ML-r2SCAN+rVV10 gives ZrU2K2S6 [C2/m] a G of 24.2 GPa. ML-r²SCAN gives Zn6P3At2Br [P-1] a G of 19.2 GPa. ML-r²SCAN predicts that Al3Hf4 [P6/mmm] has a G of 100 GPa. ML-r2SCAN+rVV10 predicts that Ga8Al8GeSn3Sb8Te4 [P222] has a G of 30.8 GPa.